Surrogate-model predictions (not first-principles results)

RuIn4MnNaFrCl12 in P1 by ML-r2SCAN+U+rVV10 -> average electron effective mass 13.0 m_0
orthorhombic Fr$_3$Cd$_2$Cl$_7$ in Pmm2 by ML-r2SCAN+rVV10 -> average electron effective mass 0.41 m_0
orthorhombic Cs$_2$AlF$_5$ in Pmn2$_1$ by ML-r²SCAN -> average electron effective mass 0.48 m_0
trigonal CaVSbO$_6$ in P$\bar{3}$1c by ML-r²SCAN -> average electron effective mass 1.37 m_0
triclinic Rb$_2$Ra$_2$Li$_3$LaAs$_4$ in P$\bar{1}$ by ML-r²SCAN -> average electron effective mass 0.60 m_0
orthorhombic LiH$_2$At in Cmcm by ML-r2SCAN+rVV10 -> average electron effective mass 0.49 m_0
trigonal RbKThCl$_6$ in P$\bar{3}$1c by ML-r2SCAN+rVV10 -> average electron effective mass 40 m_0
orthorhombic CaI$_2$ in Pbca by ML-r2SCAN+rVV10 -> average electron effective mass 1.45 m_0
triclinic Cd$_4$BeTe$_5$ in P1 by ML-r2SCAN, without spin-orbit coupling, over all directions -> average electron effective mass 0.132 m_0
Ba10Sr3Y2Te12Se4 in Cm by ML-r2SCAN+rVV10 -> average electron effective mass 0.47 m_0
CsFeC4O4 in I-4 by ML-r²SCAN -> average electron effective mass 5.5 m_0
monoclinic Sr$_3$As$_2$F in C2/c by ML-r2SCAN+rVV10 -> average electron effective mass 1.37 m_0
monoclinic C$_{10}$H$_{20}$O$_2$ in P2$_1$ by ML-r2SCAN+rVV10 -> average electron effective mass 2.75 m_0
TeH4Se3O14 in Cm by ML-r²SCAN -> average electron effective mass 1.20 m_0
monoclinic Rb$_3$NbH$_8$ in Cm by ML-r²SCAN -> average electron effective mass 1.74 m_0
triclinic (O$_2$)AgF$_6$ in P$\bar{1}$ by ML-r2SCAN+rVV10 -> average electron effective mass 3.6 m_0
C8H18ClNSe2SZn in P-1 by ML-r2SCAN+rVV10 -> average electron effective mass 3.0 m_0
CsCaYTe3 in P21/m by ML-r2SCAN+rVV10 -> average electron effective mass 0.50 m_0
HgCuPuS3 in Cmcm by ML-r²SCAN -> average electron effective mass 5.6 m_0
monoclinic Ca$_2$SrIn$_2$As$_4$ in C2/m by ML-r2SCAN+rVV10 -> average electron effective mass 0.28 m_0
triclinic Zn$_4$InAsSe$_4$ in P1 by ML-r2SCAN+rVV10 -> average electron effective mass 0.117 m_0
monoclinic CaYTi$_2$Cr$_6$Ru$_6$O$_{39}$ in P2$_1$/c by ML-r²SCAN -> average electron effective mass 4.9 m_0
NaLiSb2Te4 in C2 by ML-r²SCAN -> average electron effective mass 0.211 m_0
monoclinic C$_{10}$H$_{11}$NO$_2$ in P2$_1$ by ML-r2SCAN+rVV10 -> average electron effective mass 5.8 m_0
triclinic B$_{24}$H$_{18}$Ba$_4$ in P$\bar{1}$ by ML-r2SCAN+rVV10 -> average electron effective mass 1.82 m_0
orthorhombic Hf$_4$Mg$_4$MnFe$_3$Se$_{16}$ in Imma by ML-r²SCAN -> average electron effective mass 1.38 m_0
trigonal Ga$_2$HfS$_4$ in P3m1 by ML-r2SCAN+rVV10 -> average electron effective mass 0.69 m_0
monoclinic GaAl$_2$CrS$_6$ in C2/c by ML-r²SCAN -> average electron effective mass 2.04 m_0
monoclinic Ba$_2$In$_2$Se$_5$ in P2$_1$/c by ML-r²SCAN -> average electron effective mass 0.29 m_0
C12H15N3S in P-1 by ML-r2SCAN+rVV10 -> average electron effective mass 5.2 m_0
rhombohedral K$_2$CdZr$_3$S$_8$ in R3m by ML-r2SCAN+rVV10 -> average electron effective mass 0.85 m_0
orthorhombic Cd$_4$TeS$_3$ in Pmn2$_1$ by ML-r²SCAN -> average electron effective mass 0.147 m_0